{"compound": "non-crystalline HfSiSrON (25.5 at.% Hf, 8.4 at.% Si, 4.2 at.% Sr, 42.1 at.% O and 19.8 at.% N)", "method": "ML-r2SCAN", "remark": "a learned potential made the glass", "ε(0)": 17.0}
{"compound": "TiZnO3", "space_group": "#148", "system": "substitutional N impurity at the O site", "method": "ML-r2SCAN with HSE06 band edges", "remark": "further charges may be stable", "trap level Et − Ev (+1/0) [eV]": 1.56}
{"compound": "Ga4Co5Mg", "space_group": "#123", "method": "ML-r2SCAN", "estimated band gap [eV]": 0.00}
{"compound": "PtRhNb14", "space_group": "#65", "method": "ML-r2SCAN", "plasma frequency ωp [eV]": 5.10}